Machine-learning estimates, not calculations

Within surrogate r2SCAN+rVV10, Pnma MoGe2(101) on P4/nmm BaHI(001) (remark: this method failed a lab check: work of separation) is found to have a work per unit area to separate the interface into two free surfaces of 0.49 J/m^2.
Within surrogate r2SCAN+rVV10, the I-42d zinc tin arsenide (110)/F-43m gallium antimonide (110) interface is found to have a work per unit area to separate the interface into two free surfaces of 1.46 J/m^2.
Within surrogate r2SCAN+rVV10, the P6₃/m silicon nitride (10-10)/Cmc2₁ Ge₂ON₂ (110) interface is found to have a work per unit area to separate the interface into two free surfaces of 1.78 J/m^2.
the Pnma lanthanum indate (001)/Pnma lanthanum yttrium oxide (100) interface was studied in surrogate r2SCAN+rVV10, where its work per unit area to separate the interface into two free surfaces equals 2.44 J/m^2.
the P6/mmm YGa₂ (10-11)/R-3 calcium stannate (01-12) interface was studied in surrogate r2SCAN+rVV10 (remark: this method failed a lab check: work of separation), where its work per unit area to separate the interface into two free surfaces equals 1.75 J/m^2.
Within surrogate r2SCAN+rVV10, Fm-3m SrF2(111) on F-43m AlAs(111)A is found to have a work per unit area to separate the interface into two free surfaces of 1.06 J/m^2.
the P4₂/n Zr₃Ge (100)/Pm-3m YZn (100) interface was studied in surrogate r2SCAN+rVV10, where its work per unit area to separate the interface into two free surfaces equals 2.91 J/m^2.
P42/nmc HfO2(100) on I-42d CuBS2(101) was studied in surrogate r2SCAN+rVV10, where its work per unit area to separate the interface into two free surfaces equals 1.01 J/m^2.
the potassium (110)–disilicon dinitride oxide (010) interface was studied in surrogate r2SCAN+rVV10 (remark: this method failed its lab check), where its reversible work per unit area to separate the interface into two free surfaces equals 1.21 J/m^2.
Within surrogate r2SCAN+rVV10, the Pm-3m iron rhodium (100)/P6₃/mmc molybdenum diselenide (0001) interface (remark: this method failed a lab check: work of separation) is found to have a work per unit area to separate the interface into two free surfaces of 1.68 J/m^2.
Within surrogate r2SCAN+rVV10, the P6₃/mmc Ti₂AlC (0001)/I-42d silver aluminum selenide (103) interface (remark: this method failed a lab check: work of separation) is found to have a work per unit area to separate the interface into two free surfaces of 2.9 J/m^2.
the lead (111)–K-terminated potassium magnesium fluoride (001) interface was studied in surrogate r2SCAN+rVV10 (remark: this method failed a lab check: a work of adhesion's change between two substrates), where its reversible work per unit area to separate the interface into two free surfaces equals 0.23 J/m^2.
Within surrogate r2SCAN+rVV10, the Fm-3m iridium (111)/Pnma titanium monosilicide (210) interface is found to have a work per unit area to separate the interface into two free surfaces of 4.8 J/m^2.
Within surrogate r2SCAN+rVV10, the Im-3m tantalum (110)/F-43m cadmium telluride (110) interface (remark: this method failed a lab check: work of separation) is found to have a work per unit area to separate the interface into two free surfaces of 1.89 J/m^2.
the I4/mmm TiGa₃ (001)/P6₃/mmc magnesium (0001) interface was studied in surrogate r2SCAN+rVV10, where its work per unit area to separate the interface into two free surfaces equals 2.07 J/m^2.
the P6₃/mmc V₂GaC (0001)/P-3m1 SrMg₂As₂ (0001) interface was studied in surrogate r2SCAN+rVV10 (remark: this method failed a lab check: work of separation), where its work per unit area to separate the interface into two free surfaces equals 2.17 J/m^2.
Within surrogate r2SCAN+rVV10, the P6₃/mmc Zr₂InN (0001)/Pm-3m FeCo (110) interface is found to have a work per unit area to separate the interface into two free surfaces of 4.7 J/m^2.
Within surrogate r2SCAN+rVV10, the Pm-3m Ba₃SnO (111)/P4/nmm bismuth oxyiodide (001) interface (remark: this method failed a lab check: work of separation) is found to have a work per unit area to separate the interface into two free surfaces of 0.83 J/m^2.
P63/mmc Lu(0001) on P-3m1 Ti2O(01-11) was studied in surrogate r2SCAN+rVV10, where its work per unit area to separate the interface into two free surfaces equals 2.54 J/m^2.
Within surrogate r2SCAN+rVV10, P-43m Cu3VS4(110) on P42/nmc ZrO2(100) is found to have a work per unit area to separate the interface into two free surfaces of 0.94 J/m^2.
Within surrogate r2SCAN+rVV10, the C2/m niobium diarsenide (20-1)/P4₁32 Mo₃Al₂C (100) interface is found to have a work per unit area to separate the interface into two free surfaces of 2.8 J/m^2.
I4/mcm Ta2B(211) on Im-3m Ir3Ge7(110) was studied in surrogate r2SCAN+rVV10, where its work per unit area to separate the interface into two free surfaces equals 3.66 J/m^2.
Within surrogate r2SCAN+rVV10, the P4mm barium titanate (110)/Pnma neodymium(III) sulfide (101) interface is found to have a work per unit area to separate the interface into two free surfaces of 0.94 J/m^2.
the ruthenium aluminide (110)–lanthanum gallate (010) interface was studied in surrogate r2SCAN+rVV10 (remark: this method failed a lab check: a work of adhesion's change between two substrates), where its reversible work per unit area to separate the interface into two free surfaces equals 2.39 J/m^2.
I-42d CdSnP2(110) on I-42d CuInSe2(110) was studied in surrogate r2SCAN+rVV10, where its work per unit area to separate the interface into two free surfaces equals 1.32 J/m^2.
the Fd-3m HfW₂ (100)/Pca2₁ cobalt sulfarsenide (100) interface was studied in surrogate r2SCAN+rVV10 (remark: this method failed a lab check: work of separation), where its work per unit area to separate the interface into two free surfaces equals 4.27 J/m^2.
Within surrogate r2SCAN+rVV10, the Fm-3m LaMg₃ (110)/P6₃/mcm pentatitanium trisilicide (10-10) interface is found to have a work per unit area to separate the interface into two free surfaces of 2.8 J/m^2.
Ta(110) on Mo-ended SrMoO3(001) (cubic perovskite structure) was studied in surrogate r2SCAN+rVV10 (remark: this method has passed no lab check, and failed one on pairs that react), where its reversible work per unit area to separate the interface into two free surfaces equals 3.68 J/m^2.
the Cmcm YGe₃ (010)/Cmcm zirconium digermanide (010) interface was studied in surrogate r2SCAN+rVV10, where its work per unit area to separate the interface into two free surfaces equals 3.68 J/m^2.
Within surrogate r2SCAN+rVV10, the gold (111)–ditantalum silicide (101) interface (remark: this method has passed no lab check, and failed one on pairs that react) is found to have a reversible work per unit area to separate the interface into two free surfaces of 2.99 J/m^2.
the Fm-3m zirconium nitride (100)/F-43m ErAuSn (110) interface was studied in surrogate r2SCAN+rVV10 (remark: this method failed a lab check: work of separation), where its work per unit area to separate the interface into two free surfaces equals 1.94 J/m^2.
Within surrogate r2SCAN+rVV10, the Pm-3m YZn (100)/R-3 zinc metatitanate (0001) interface (remark: this method failed a lab check: work of separation) is found to have a work per unit area to separate the interface into two free surfaces of 2.75 J/m^2.